Estimates from a network trained on simulations (not simulated directly)

crystal & space group & method & largest longitudinal d [pC/N] \\
\hline
hexagonal AgSc3SiS7 & P63, #173 & ML-r2SCAN & 30.0 \\
rhombohedral LiSr3Zn3B3O9F4 & R3m, #160 & ML-r2SCAN & 9.6 \\
monoclinic W2RaTeO9 & P21, #4 & ML-r2SCAN & 10.3 \\
NaMg2GaTe4 & I-42m & ML-r²SCAN+rVV10 and r²SCAN & 5.7 \\
triclinic IrSi3P2 & P1, #1 & ML-r2SCAN & 0.9 \\
triclinic C4H12YKO12Pb & P1, #1 & ML-r²SCAN+rVV10 and r²SCAN & 11.0 \\
AgPH2Se4 & P1 & ML-r2SCAN & 14.9 \\
orthorhombic lanthanum niobate & Cmc21, #36 & ML-r2SCAN & 28.9 \\
chalcopyrite MgGeSb2 & - & ML-r2SCAN & 0.7 \\
AgMg2InS4 & Cmc21 & ML-r²SCAN+rVV10 and r²SCAN & 9.1 \\
rhombohedral LaAl3B4O12 & R32, #155 & ML-r2SCAN & 6.5 \\
GaO3 & Imm2 & ML-r²SCAN and HSE06 & 13.6 \\
GaHfSbO6 & P42nm & ML-r2SCAN & 1.0 \\
SmTaO4 & Pnc2 & ML-r2SCAN & 11.1 \\
tetragonal Sn2PtFeTa2 & I-42d, #122 & ML-r2SCAN & 10.3 \\
monoclinic Cd2MgSe3 & Cc, #9 & ML-r²SCAN+rVV10 and r²SCAN & 6.1 \\
hexagonal W2SeO3 & P-6m2, #187 & ML-r²SCAN+rVV10 and r²SCAN & 1.1 \\
hexagonal gallium(III) sulfide & P61, #169 & ML-r2SCAN & 2.0 \\
orthorhombic BaAl2P2O8F2 & P212121, #19 & ML-r2SCAN & 2.4 \\
monoclinic Zn5Be10Te12O3 & P21, #4 & ML-r²SCAN+rVV10 and r²SCAN & 2.4 \\
orthorhombic Na3PSe2S2 & Pmn21, #31 & ML-r2SCAN & 19.4 \\
tetragonal SnHgMn2Te4 & I-4, #82 & ML-r²SCAN+rVV10 and r²SCAN & 5.5 \\
monoclinic ZnAsN & C2, #5 & ML-r2SCAN & 4.0 \\
tetragonal VZnAgO4 & I-4, #82 & ML-r2SCAN & 8.7 \\